Learned estimates of DFT results for known or invented materials:

ML-DFT (r2SCAN) gives BaLaYAlC (P-6m2) an estimated band gap of 0.0 eV. ML-r2SCAN+rVV10 predicts that the ML InSe/Pd (100) interface has a unrelaxed work of separation of 1.4 J/m². ML-hybrid DFT (HSE06) predicts that CsGa7H6N6O5 (I-4m2) has an estimated band gap of 3.9 eV. ML-DFT (r2SCAN) gives crystalline Sc/a-ZrO2 (remark: a learned potential made the glass; this method failed a lab check) an effective work function of 3.5 eV. ML-r2SCAN+rVV10 with HSE06 band edges predicts that TiSb2 (110)/CuAlS2 (110) (remark: this method failed a lab check) has an electron barrier of 1.6 eV. ML-r2SCAN+rVV10 gives amorphous arsenic-phosphorus-selenium (43 at.% As, 35 at.% P and 22 at.% Se) (remark: a learned potential made the glass) a density of 4.0 g/cm³. ML-r2SCAN with hybrid band edges gives a 4H-SiC channel with an a-Si3N4 dielectric (remark: a learned potential made the glass; this method failed a lab check) an electron barrier of 1.4 eV. ML-DFT (r2SCAN) predicts that the (11-1) surface of CsAuSe3 (C2/c) has an ionization energy of 4.6 eV. ML-DFT (r2SCAN) gives Hf2PdAl3 (P63/mmc) an estimated band gap of 0.0 eV. ML-DFT (r2SCAN) gives amorphous iron-hafnium-silicon-phosphorus (79 at.% Fe, 10 at.% Hf, 7 at.% Si and 4 at.% P) (remark: a learned potential made the glass) a formation energy of 0.0 eV/atom. ML-r2SCAN+U gives a neutral oxygen vacancy (V_O) in Sc2MnZrO6 (P21/c) (O-rich) a formation energy of 6.4 eV. ML-r2SCAN+rVV10 with HSE06 band edges predicts that Rh(111) on ScN(001) (rock salt structure) has an electron barrier of 0.1 eV. ML-r2SCAN+rVV10 gives amorphous Ti-Te-Nb-Bi-O (cation ratio Ti:Te:Nb:Bi = 57:26:10:7) (remark: a learned potential made the glass) a formation energy of -2.6 eV/atom. ML-r2SCAN+rVV10 with HSE06 band edges predicts that F-43m AlAs(110) on C2/m HgCdO2(11-1) has a valence offset (film less substrate) of 1.3 eV. ML-DFT (r2SCAN) gives CuMn4AlSe8 (F-43m) a plasma frequency of 2.2 eV. ML-r2SCAN+rVV10 with HSE06 band edges predicts that TiN(001) on KBr(001) (rock salt structure) has an electron barrier of 1.4 eV. ML-r2SCAN with HSE06 band edges predicts that F on O's site in SrY2O4 (Cmcm) (remark: further charges may be stable) has a transition level above valence band (+1/0) of 4.7 eV. ML-DFT (r2SCAN) gives LaZn8Au2 (P-1) a shear modulus of 32 GPa. ML-hybrid DFT (HSE06) predicts that Y on Cd's site in Ag2CdSnS4 (Pc) (remark: further charges may be stable) has a transition level above valence band (+1/0) of 1.6 eV. ML-DFT (r2SCAN) predicts that amorphous Hf51Mg29Zr20 oxide (remark: a learned potential made the glass) has a static dielectric constant of 18. ML-r2SCAN with HSE06 band edges gives PtSb on CdS(000-1) (remark: this method failed a lab check) an electron barrier of 0.6 eV. ML-r2SCAN with HSE06's shift gives amorphous Si-B-Ti-O (cation ratio Si:B:Ti = 61:29:10) (remark: a learned potential made the glass; this method failed a lab check) an estimated Tauc gap of 5.2 eV. ML-DFT (r2SCAN) gives VPd14Ga (P4/mmm) a plasma frequency of 3.8 eV. ML-hybrid DFT (HSE06) gives the (30-1) surface of PtP2Se6 (C2) (from the bulk band edges) an ionization energy of 6.0 eV.